BaSrAs2Au2 [Pm]; ML-r²SCAN+rVV10; heat of formation: -1.0 eV per atom
titanium(IV) sulfide [R-3m], Si substitutional on Ti (Si_Ti); ML-r²SCAN+rVV10 with HSE06 band edges (remark: further charges may be stable); (+/0) charge transition level above the VBM: 0.0 eV
silicon yttrium titanium oxynitride glass (Y/(Si+Y+Ti) = 0.15, Ti/(Si+Y+Ti) = 0.05, N/(N+O) = 0.09); an ML model of a learned potential; ρ: 2.7 g/cm^3
Hf4Ti3Re4Os [P4/mmm]; ML-DFT (r2SCAN); B_0: 200 GPa
N18H13BrTe [P-1]; ML-r²SCAN+rVV10; effective mass of a hole (m*_h): 11 m_0
iridium [Fm-3m], dilute Ni impurity; ML-DFT (r2SCAN); heat of solution with respect to the pure elemental solute: 0.2 eV
amorphous Al39La28Si24Hf9 oxide; ML-r²SCAN with HSE06's shift (remark: a learned potential made the glass; this method failed a lab check); predicted E_g (Tauc): 6.2 eV
NpBr3 [Cmcm]; ML-r²SCAN+rVV10; heat of formation: -2.0 eV per atom
P-3m1 SnSe2(0001) on P63/mmc CaIn2P2(10-10); ML-r²SCAN+rVV10 with HSE06 band edges; valence-band edge of SnSe2 above that of CaIn2P2: -1.5 eV
Pb(111) deposited on Zr-terminated SrZrO3(010); ML-r²SCAN+rVV10 (remark: this method failed a lab check); work of interfacial separation per unit area: 0.6 J m-2
orthorhombic Sr2Si(001) covered by orthorhombic Tl2BeF4(011); ML-r²SCAN+rVV10 with HSE06 band edges; valence-band edge of Tl2BeF4 above that of Sr2Si: -4.1 eV
Mg4MnInGa3Cu15 [Pm-3m]; ML-DFT (r2SCAN); B_0: 114 GPa
KGaGeS4 [P21]; ML-DFT (r2SCAN); heat of formation: -0.9 eV per atom
amorphous As23Ge8Se69; ML-DFT (r2SCAN) (remark: a learned potential made the glass); ε(0): 9
aluminum silicon oxynitride glass (Si/(Al+Si) = 0.33, N/(N+O) = 0.31); ML-r²SCAN with HSE06's shift (remark: a learned potential made the glass; this method failed a lab check); predicted E_g (Tauc): 5.1 eV
cubic Mg2Ge(111) covered by hexagonal PbI2(0001) [4H polytype], fit 2; ML-r²SCAN+rVV10 with HSE06 band edges; valence-band edge of PbI2 above that of Mg2Ge: -2.8 eV
Au3Cu on CdTe(110); ML-DFT (r2SCAN); areal energy density of the interface: 0.6 J m-2
rhombohedral InSe(0001) covered by cubic Li2S(111); ML-r²SCAN+rVV10 with HSE06 band edges; valence-band edge of Li2S above that of InSe: 0.4 eV
I4/mmm ZrAl3(001) on F-43m AlSb(110); ML-r²SCAN+rVV10 (remark: this method failed a lab check); interface separation energy: 1.5 J m-2
Sn0.79Ti0.03Se0.18 glass; ML-r²SCAN+rVV10 (remark: a learned potential made the glass); energy of formation: 0.0 eV per atom
CdAl4Sb4S [I-4], temperature: 300; ML-r²SCAN+rVV10; directionally averaged lattice thermal conductivity κ_l at 300 K for a monoisotopic composition (Peierls–Boltzmann equation, r2SCAN): 7 W/(m K)
HfNb21Co3Ir7 [Pm-3n], (110) facet; ML-DFT (r2SCAN); surface energy σ: 2.8 J m-2
YMnAsO [Pmc21]; ML-hybrid DFT (HSE06); predicted energy band gap: 1.3 eV